Surrogate-model predictions

GaN, (Lu(Ga) + Sr(Ga)) complex; ML-estimated HSE06 (remark: shallow levels aren't counted); donor level (+/0) above Ev: 0.3 eV
tetragonal SrTiO3 (I4/mcm), Fe on Ti's site next to Mn on Sr's site; ML-estimated HSE06 (remark: shallow levels aren't counted); acceptor level (0/-) above Ev: 1.16 eV
ZnGaInO4 (P2/m), (As(O) + Ca(In)) complex, modeled as an ordered alloy; surrogate HSE06 (remark: shallow levels aren't counted); acceptor level (0/-) above Ev: 2.29 eV
diamond cubic Si (Fd-3m), interstitial Cr next to interstitial H; ML-predicted HSE06 (remark: shallow levels aren't counted); donor level (+/0) above Ev: 0.24 eV
zinc-blende Si0.5Ge0.5, (As(Ge) + Cr(i)) complex, modeled as an ordered alloy; ML-HSE06 (remark: shallow levels aren't counted); double donor level (2+/+) above Ev: 0.37 eV
beta-Si3N4 (P63/m), Sn on Si's site next to Zr on Si's site; ML-estimated HSE06 (remark: shallow levels aren't counted); donor level (+/0) above Ev: 0 eV
corundum (Al2O3), (I(O) + Cl(i)) complex; estimated HSE06 (remark: shallow levels aren't counted); double donor level (2+/+) above Ev: 2.95 eV
low quartz (SiO2), (v(O) + Na(i)) complex; ML-HSE06 (remark: shallow levels aren't counted); donor level (+/0) above Ev: 6.03 eV